A machine-learned model estimated all of the following values to approximate the stated functional; they are not calculations or measurements. Some random noise has been added.

For Ru on a host lattice site in the first coordination shell of a single Ni interstitial in Si, the pair binding energy (neutral charge states, negative if unbound) expected from ML-HSE06 is about 1.23 eV.
In ML-HSE06, the defect-pair binding energy associated with a pair of adjacent defects in Ge comprising H substituting for Ge and the Mo_Ge substitutional defect (remark: all defects neutral) is about 1.8 eV.
Density functional theory with ML-HSE06 puts the neutral complex binding energy for a single Co atom replacing Ge immediately neighbouring a single Mg atom replacing Ge in SiGe, ordered as zinc blende (the real alloy is random) at 0.8 eV.
Method: ML-HSE06; property: neutral-pair binding energy; structure: SiGe, ordered as zinc blende (the real alloy is random) containing Sr occupying one Ge site and one Co atom in an interstitial position as nearest neighbours; value: 2.55 eV.
In the ML-HSE06 description of silicon with Au on a host lattice site sitting right next to In on the Si sublattice, the pair dissociation energy (energy needed to split the neutral pair into isolated neutral defects) is about 0.8 eV.
The ML-HSE06 data give the total neutral-cluster binding energy for the vacancy-centred AsInV cluster in Ge as 2.8 eV.
For the complex formed when an interstitial Na atom joins a complex of one vacancy and three Sn on adjoining lattice sites in germanium, the neutral-interstitial binding energy expected from ML-HSE06 is 1.2 eV.
The incremental binding energy (separate cluster and interstitial minus the combined complex, all neutral) for a single vanadium interstitial added to a vacancy whose nearest neighbours include one P in silicon, according to ML-HSE06, is 3.3 eV.
